Crystal; Space group; Functional; Resistivity times mean free path [×10⁻¹⁶ Ω m²]
CoAu5Na8; No. 1; ML-DFT (r2SCAN); 43.7
Dy3Cu8Ni8; P212121; ML-DFT (r2SCAN); 18.8
Hf2ZrNi4As4; No. 6; ML-DFT (r2SCAN); 105
Ta2CrCo8Al; Cm; ML-DFT (r2SCAN); 18.7
Hf4Ta6Al3Pt3; No. 25; ML-DFT (r2SCAN); 23.2
LaMn2C2; No. 70; ML-DFT (r2SCAN); 26.3
Mn3Rh2Ir3; No. 47; ML-DFT (r2SCAN); 10.3
Y2CuTe4; No. 11; ML-r²SCAN+rVV10; 51.2